Input parameters for Na0.75Mn0.95Fe0.05O2: ML-estimated linear thermal expansion coefficient = 15.6 10⁻⁶ K⁻¹

For the model, TbP4AgO12 gets an ML-estimated coefficient of thermal expansion of 12.4 10⁻⁶/K.

Ti3AlCd3GaF24 is associated with an ML-estimated linear thermal expansion coefficient of 12 10⁻⁶ K⁻¹.